Throughout this document, values are a machine-learned model's estimates of what the named functional would produce, not calculations or measurements. Some random noise has been added.

What does surrogate HSE06 give for the trapping energy (energy released when the neutral cluster binds one more neutral interstitial) of interstitial W added to a vacancy whose nearest neighbours include three S in Si? 1.2 eV.
[surrogate r2SCAN] The relaxed work of adhesion for Sn (100) deposited over C at an areal density of 8.0 nm^-2 on TiSi$_2$ (010) (C49 structure) (remark: not checked against measurements) is 0.8 J/m^2.
In this work, the binding energy E_b for neutral defects (> 0 is attractive) for Mn_Ti–Y_Ti in tetragonal SrTiO₃ (I4/mcm, #140) at the surrogate HSE06 level is about 0.37 eV.
For reference, the surrogate HSE06 binding energy (positive if they attract) (between neutral defects) for the complex formed by a substitutional H impurity at the S site and a substitutional Ru impurity at the W site in tungstenite (tungsten disulfide) (No. 194) is 1.67 eV.
The table lists the surrogate HSE06 binding energy E_b for neutral pair from neutral constituents (positive means attraction) for the (Zr_Si + Bᵢ) complex in 4H-silicon carbide as about 0.77 eV.
The surrogate r2SCAN number for the relaxed separation energy per unit area of an overlayer of Tl (0001) on TaC (001) (rock salt structure) with Cl at an areal density of 5.0 nm^-2 at the buried interface (remark: not checked against measurements) is 0.38 J/m^2.
In the case of Au on Ge's site next to Sr on Si's site in zinc-blende SiGe (F-43m, an ordered alloy), the binding energy for neutral pair from neutral constituents (positive if bound) from surrogate HSE06 is 1.6 eV.
For a system consisting of the Bi_Si substitutional defect located at the Si (111)/Al boundary (remark: an idealized interface), the surrogate r2SCAN segregation energy (final minus initial energy as the dopant leaves the semiconductor interior for the best interface site) is about -1.1 eV.
The short answer is that the surrogate r2SCAN segregation energy (energy change on moving the dopant from inside the semiconductor to its most stable interface site) for substitutional Sb at an interface site in the VNi$_3$/Si (110) stack (remark: an idealized interface) is about -1.1 eV.
Here the segregation energy per dopant atom for an extra N atom between lattice sites at the interface between Pd and Si (111) (remark: an idealized interface) is given by surrogate r2SCAN as about -0.8 eV.
Modelling the C_Cu–Ti_i center in cubic cuprous oxide (Pn-3m) with surrogate HSE06, one finds that the binding energy of the complex (neutral pair from neutral constituents, isolated defects minus complex) is 2.0 eV.
What does surrogate HSE06 give for the E_bind (neutral pair from neutral constituents, > 0 is attractive) of a Zn–Pt defect pair (Znᵢ–Pt_Ga) in gallium monoarsenide? 1.2 eV.
Note on an interface holding 1.1e15 atoms/cm² of B between Al$_3$Sc (111) and TiSi$_2$ (001) (C49 structure) (remark: not checked against measurements): relaxed work of separation (cost per unit area of detaching the film, with the impurity on the more favourable face) with surrogate r2SCAN is 2.26 J/m^2.
